Rough figures, taken from calculations and perturbed at random

* β-Si3N4 (space group P63/m), C on N's site next to Si on N's site: approximate HSE06 (remark: the host may rearrange around C_N–Si_N(+2)) pair binding energy (energy released on pairing) for (C_N–Si_N)^2+ from C_N^+ + Si_N^+ 0.96 eV
* 4H-SiC (space group P63mc, #186), Be-on-Si substitution complexed with a Be-on-Si substitution (BeSi–BeSi): approximate HSE06 (remark: Be_Si–Be_Si(-4) may not be converged; Be_Si–Be_Si can rearrange into a lower defect) pair binding energy (energy released on pairing) for (Be_Si–Be_Si)^4- from Be_Si^2- + Be_Si^2- -1.83 eV
* monoclinic HfO2, W-on-Hf substitution complexed with a Si-on-Hf substitution (WHf–SiHf): approximate HSE06 pair binding energy (energy released on pairing) for (Si_Hf–W_Hf)^+ from Si_Hf^0 + W_Hf^+ 0.59 eV